Estimates for ideal, clean interfaces

| formula | method | remark | work of separation [J/m²] |
|---|---|---|---|
| Pm-3m LaCd(110) on top of P6222 NbSi2(10-10) | ML-r2SCAN+rVV10 | - | 2.79 |
| C2/c BiO2(111) on top of I-42d SiO2(110) | ML-r2SCAN+rVV10 | - | 2.17 |
| P4/mmm FeNi(100) on top of P42/mnm TaO2(100) | ML-r2SCAN+rVV10 | - | 1.92 |
| Fm-3m PtIn2(111) on top of P6/mmm YCu5(10-10) | ML-r2SCAN+rVV10 | - | 2.22 |
| Fm-3m ZrN(100) on Fm-3m NaCl(100) | ML-r2SCAN+rVV10 | this method failed a lab check: work of separation | 0.39 |
| Pm-3n Mo3Ga(100) on top of Cmcm HfGe2(010) | ML-r2SCAN+rVV10 | - | 3.52 |
| Cmcm VB(010) on top of Fm-3m TbTe(100) | ML-r2SCAN+rVV10 | - | 2.49 |
| Fm-3m Pd(110) on top of Pnma GeS(100) | ML-r2SCAN+rVV10 | this method failed a lab check: work of separation | 2.37 |
| P-62m Pt2Ge(11-21) on F-43m YNiSb(110) | ML-r2SCAN+rVV10 | this method failed a lab check: work of separation | 2.51 |
| R-3m PtCoO2(01-12) on P21/c NdPO4(001) | ML-r2SCAN+rVV10 | this method failed a lab check: work of separation | 1 |
| P63/mmc Pt2Si3(0001) on P63/mmc InGaO3(10-10) | ML-r2SCAN+rVV10 | this method failed a lab check: work of separation | 1.65 |
| Ce(111)/YB-ended YB2(11−21) stack | ML-r2SCAN+rVV10 | this method has passed no lab check, and failed one on pairs that react | 2.71 |